According to ML-r2SCAN meta-GGA, Sc3SnCN in P-3m1 has a formation energy per atom of -1.17 eV atom⁻¹.
At the ML-r2SCAN meta-GGA level, the (105) surface of Ti2MoPt2 in I4/mmm shows a work function Φ of 4.40 eV.
According to ML-r2SCAN meta-GGA, monoclinic Y3GeIn3 in C2/m has an estimated energy gap of 0.00 eV.
At the ML-DFT (PBEsol) level, cubic Ra4Hg2IBi in Pm-3n shows a G-modulus of 12.3 GPa.
According to ML-r2SCAN meta-GGA, rhombohedral CaTiAsP in R3m has a ħω_p of 2.37 eV.
At the ML-r2SCAN meta-GGA level, monoclinic LaGdO3 in P2_1/m shows a formation energy per atom of -3.65 eV atom⁻¹.
According to ML-r2SCAN meta-GGA, the (116) surface of BaSrO2 in I41/amd has a γ_surf of 0.56 J/m^2.
At the ML-r²SCAN+rVV10 level, triclinic MgZn2In3As3Se4 in P-1 shows a hole mass of 0.52 m0.
At the ML-r2SCAN meta-GGA level, a dilute As solute in Pd in Fm-3m shows a solution energy relative to the elemental solute of -0.95 eV.
According to ML-r²SCAN+rVV10, tetragonal MgSb2 in I4_122 (temperature: 300) has a r2SCAN-BTE orientationally averaged lattice thermal conductivity at 300 K in the isotopically pure limit of 3.6 W/mK.
According to ML-r²SCAN+rVV10, a (10-1)-oriented surface of monoclinic CaAcAgTe3 in P2_1/m has an E_vac − E_VBM of 4.37 eV.
According to ML-r2SCAN meta-GGA, rhombohedral Sr2PtInO6 in R-3m has a formation energy per atom of -1.88 eV atom⁻¹.
According to ML-r2SCAN meta-GGA, a (0001)-oriented surface of rhombohedral Sc4Au5 in R-3m has a γ_surf of 1.18 J/m^2.
At the ML-r2SCAN meta-GGA level, a neutral vacant O site (Va_{O}) in orthorhombic MgPbLa2O6 in Amm2 (in the oxygen-rich limit) shows a ΔEf of 2.24 eV.
According to ML-r2SCAN meta-GGA, melt-quenched amorphous Nb23P22H55 (at.%) (remark: a learned potential made the glass; the modulus is about 15% above a fully relaxed glass's) has an elastic modulus (E) of 93 GPa.
At the ML-r2SCAN meta-GGA level, tetragonal Co5Pt4Ge in P4/m shows an estimated energy gap of 0.00 eV.
At the ML-r2SCAN meta-GGA level, Ag2HgMnSe2S2 in Pmn21 shows an estimated energy gap of 0.00 eV.
According to ML-r²SCAN+U, Cs5In2NiW2O11 in P21/c has an electron band mass of 4.0 m0.
At the ML-HSE06 hybrid DFT level, O on Sn's site in HfSn2O6 in Cmmm (remark: further charges may be stable) shows a transition level ε(+/0) measured from the VBM of 1.14 eV.
At the ML-r²SCAN+rVV10 level, monoclinic Pd5P8S2 in P2_1/c shows an electron band mass of 0.54 m0.
At the ML-r²SCAN with HSE06's shift level, melt-quenched amorphous WO3–Al2O3–TiO2 (52.1 mol% WO3, 18.3 mol% Al2O3, 29.6 mol% TiO2) (remark: a learned potential made the glass; this method failed a lab check) shows an estimated Tauc band gap of 4.16 eV.
According to ML-r2SCAN meta-GGA, Mn3Al4Ga2SnAu2 in I4/mcm has a ħω_p of 3.32 eV.
At the ML model of the study of adsorption in HSE06+D4 (starting from r²SCAN+rVV10's structures) level, a (0001)-oriented surface of trigonal Mn2AlGePt3 in P-31c shows a sulfur adsorption energy E_ads at the HSE06-D4 level of -0.82 eV.
At the ML-r²SCAN+rVV10 level, Ge2TeS6 in P21/c shows a bulk modulus of 18.4 GPa.
At the ML-r²SCAN+rVV10 with HSE06 band edges level, the trigonal SiO2(10-10)/tetragonal ZnGeAs2(110) heterointerface shows a VBO (film relative to the substrate) of -3.80 eV.
According to ML-r2SCAN meta-GGA, monoclinic CuMo6Se8 in C2/c has a G-modulus of 19.6 GPa.
According to ML-r²SCAN+rVV10, melt-quenched amorphous BaO–ZrO2–TiO2–Nb2O5 (53.5 mol% BaO, 23.5 mol% ZrO2, 16 mol% TiO2, 7 mol% Nb2O5) (remark: a learned potential made the glass) has an energy of formation ΔEf of -3.33 eV atom⁻¹.
According to ML-r2SCAN meta-GGA, melt-quenched amorphous Ni17Sb26S57 (at.%) (remark: a learned potential made the glass) has a DC dielectric constant of 18.0.
At the ML-r2SCAN meta-GGA level, hexagonal PbLaBi3Si3O13 in P6_3 shows a hole mass of 3.7 m0.
At the ML-r²SCAN with HSE06's shift level, melt-quenched amorphous Al2O3–SiO2–GeO2 (37.9 mol% Al2O3, 52.4 mol% SiO2, 9.7 mol% GeO2) (remark: a learned potential made the glass; this method failed a lab check) shows an estimated Tauc band gap of 5.49 eV.
At the ML-r2SCAN meta-GGA level, a (01-11)-oriented surface of trigonal Y2GeAl3 in P-3m1 shows a γ_surf of 1.08 J/m^2.
At the ML-HSE06+SOC level, Si1−xSnx (x = 0.0625)/Al0.3125Ga0.6875As0.3125P0.6875, coherently strained to (110)-oriented Si0.46875Ge0.53125 (remark: this method failed a lab check) shows a VBO (first layer relative to the second layer) of 0.37 eV.